Estimates from a network trained on simulations for real and hypothetical materials (not simulated directly).

crystalline Nb3WC4 on top of Al2O3, with 7 O/nm² at the interface; ML-DFT-r2SCAN (remark: a learned potential made the glass); work of adhesion W_ad for rigid separation: 1.7 J/m²